Surrogate-model predictions

Formula, Theory, Remark, Result
Fm-3m ScSb(100) on P-3m1 BaMg2Bi2(0001), estimated r²SCAN+rVV10, this method failed a lab check: work of separation, interface separation energy 0.85 J m-2
fcc Pt (100) on a rhombohedral NaTmS₂ (101̄4) substrate, estimated r²SCAN+rVV10, this method failed a lab check: work of separation, interface separation energy 1.99 J m-2
orthorhombic BaPd (010) on a cubic Rb₂SnCl₆ (100) substrate, estimated r²SCAN+rVV10, this method failed a lab check: work of separation, interface separation energy 1.03 J m-2
Pnma GeSe(100) on Cmcm InBr(010), estimated r²SCAN+rVV10, -, interface separation energy 0.4 J m-2
I4/mmm In(001) on C2/m Sc2Si2O7(010), estimated r²SCAN+rVV10, this method failed a lab check: work of separation, interface separation energy 0.69 J m-2
P21/m ZrTe3(001) on P6/mmm NdGa2(10-12), estimated r²SCAN+rVV10, -, interface separation energy 1.4 J m-2
cubic C (111) on a trigonal SrSb₂O₆ (112̄0) substrate, estimated r²SCAN+rVV10, -, interface separation energy 0.73 J m-2
C15 ZrW₂ (100) on a cubic Cu₃TaS₄ (100) substrate, estimated r²SCAN+rVV10, this method failed a lab check: work of separation, interface separation energy 2.63 J m-2
P6/mmm ThNi2(0001) on P42/mnm Ti2N(111), estimated r²SCAN+rVV10, -, interface separation energy 4.27 J m-2
cubic ZrMo₂ (110) on a bcc Li (110) substrate, estimated r²SCAN+rVV10, -, interface separation energy 2.08 J m-2
tetragonal YSi₂ (103) on a NiAs-type RhTe (101̄0) substrate, estimated r²SCAN+rVV10, -, interface separation energy 1.43 J m-2
α-MoB (001) on a cubic PbSe (111) substrate, estimated r²SCAN+rVV10, this method failed a lab check: work of separation, interface separation energy 0.77 J m-2
γ′-Cu₃Al (001) on an orthorhombic Sr₂PdO₃ (001) substrate, estimated r²SCAN+rVV10, this method failed a lab check: work of separation, interface separation energy 1.67 J m-2
Ag (111) on a Ti-terminated Ti₂GaC (0001) substrate, estimated r²SCAN+rVV10, "this method has passed no lab check, and failed one on pairs that react", work of interfacial separation per unit area 3.32 J m-2
hexagonal Hf (101̄0) on a monoclinic ZnSiO₃ (100) substrate, estimated r²SCAN+rVV10, this method failed a lab check: work of separation, interface separation energy 3.24 J m-2
Fm-3m Rh(111) on P63/mmc Zr2InN(0001), estimated r²SCAN+rVV10, -, interface separation energy 5.91 J m-2
tetragonal NbTe₄ (100) on a rhombohedral BaNiF₆ (112̄0) substrate, estimated r²SCAN+rVV10, this method failed a lab check: work of separation, interface separation energy 0.56 J m-2
Li (110) on a β-silicon nitride-type Si₃N₄ (101̄0) substrate, estimated r²SCAN+rVV10, this method failed its lab check, work of interfacial separation per unit area 1.8 J m-2
Pm-3m VIr3(100) on I4/mmm Sr4As2O(001), estimated r²SCAN+rVV10, this method failed a lab check: work of separation, interface separation energy 1.85 J m-2
monoclinic Pt₃Si (111̄) on a rhombohedral NaRhO₂ (0001) substrate, estimated r²SCAN+rVV10, this method failed a lab check: work of separation, interface separation energy 1.22 J m-2
fcc Pt (110) on a PuBr3-type DyCl₃ (010) substrate, estimated r²SCAN+rVV10, this method failed a lab check: work of separation, interface separation energy 0.8 J m-2
Pt (001) on a RuSi (110) substrate, estimated r²SCAN+rVV10, "this method has passed no lab check, and failed one on pairs that react", work of interfacial separation per unit area 4.2 J m-2
tetragonal ZrH₂ (112) on a bcc Li (110) substrate, estimated r²SCAN+rVV10, -, interface separation energy 1.55 J m-2
orthorhombic LiC (112) on a cubic AlAs (110) substrate, estimated r²SCAN+rVV10, -, interface separation energy 1.34 J m-2
P-3m1 SiTe2(0001) on Cmcm Hf3AlN(001), estimated r²SCAN+rVV10, -, interface separation energy 2.3 J m-2
cubic LaAlO₃ (110) on a monoclinic LaTaO₄ (100) substrate, estimated r²SCAN+rVV10, -, interface separation energy 1.61 J m-2
C15 YPt₂ (110) on a cubic GaN (110) substrate, estimated r²SCAN+rVV10, this method failed a lab check: work of separation, interface separation energy 2.61 J m-2
Pa-3 CuS2(110) on Pnma LaScO3(001), estimated r²SCAN+rVV10, this method failed a lab check: work of separation, interface separation energy 1.37 J m-2
trigonal SnSe₂ (0001) on an α-Bi₂Ti₄O₁₁ (201) substrate, estimated r²SCAN+rVV10, -, interface separation energy 0.22 J m-2
orthorhombic W₂C (111) on a bcc Li (110) substrate, estimated r²SCAN+rVV10, -, interface separation energy 2.68 J m-2
antifluorite Rh₂P (111) on an orthorhombic Ag₂SeO₄ (001) substrate, estimated r²SCAN+rVV10, this method failed a lab check: work of separation, interface separation energy 1.27 J m-2
cubic TiRu (100) on a cubic CdTe (100) substrate, estimated r²SCAN+rVV10, this method failed a lab check: work of separation, interface separation energy 2.31 J m-2